Estimates for ideal, clean interfaces

We ran ML-predicted r2SCAN+rVV10 on the Ti2N (210)/TaNi2 (001) interface and found that its work of separation per unit area is 4.09 J/m².
We ran ML-predicted r2SCAN+rVV10 on the NbPd3 (112)/CuGaSe2 (103) interface (remark: this method failed a lab check: work of separation) and found that its work of separation per unit area is 2.15 J/m².
When the SrPd2 (100)/ZrSe3 (001) interface is calculated with ML-predicted r2SCAN+rVV10 (remark: this method failed a lab check: work of separation), the work of separation per unit area is 1.38 J/m².
When the AgI (110)/CuInTe2 (001) interface is calculated with ML-predicted r2SCAN+rVV10, the work of separation per unit area is 0.21 J/m².
When Fd-3m LuIr2(110) on P213 CoSi(110) is calculated with ML-predicted r2SCAN+rVV10, the work of separation per unit area is 4.42 J/m².
When the TiTe2 (0001)/Ca (100) interface is calculated with ML-predicted r2SCAN+rVV10, the work of separation per unit area is 1.64 J/m².
We ran ML-predicted r2SCAN+rVV10 on the orthorhombic CsPbBr3 (010)/Cu2CdSnTe4 (101) interface and found that its work of separation per unit area is 0.41 J/m².
We ran ML-predicted r2SCAN+rVV10 on the Gd2BiO2 (001)/CaCN2 (01-12) interface (remark: this method failed a lab check: work of separation) and found that its work of separation per unit area is 1.2 J/m².
We ran ML-predicted r2SCAN+rVV10 on the Ta3N5 (001)/InAs (110) interface and found that its work of separation per unit area is 0.68 J/m².
We ran ML-predicted r2SCAN+rVV10 on the hexagonal NbN (10-10)/Be (0001) interface and found that its work of separation per unit area is 2.2 J/m².
When the AuSn (0001)/RuO2 (100) interface is calculated with ML-predicted r2SCAN+rVV10, the work of separation per unit area is 1.36 J/m².
We ran ML-predicted r2SCAN+rVV10 on the Y5Ge3 (10-10)/BaMg2As2 (10-11) interface (remark: this method failed a lab check: work of separation) and found that its work of separation per unit area is 1.39 J/m².
When the SrHg (110)/CaPtF6 (01-12) interface is calculated with ML-predicted r2SCAN+rVV10 (remark: this method failed a lab check: work of separation), the work of separation per unit area is 3.99 J/m².
When the TiAl (101)/Pd2Si (0001) interface is calculated with ML-predicted r2SCAN+rVV10, the work of separation per unit area is 3.41 J/m².
When the Ir (100)/MgGeAs2 (110) interface is calculated with ML-predicted r2SCAN+rVV10 (remark: this method failed a lab check: work of separation), the work of separation per unit area is 3.84 J/m².
We ran ML-predicted r2SCAN+rVV10 on Cmcm CaTi2O4(001) on P63mc Ru7B3(10-10) and found that its work of separation per unit area is 2.89 J/m².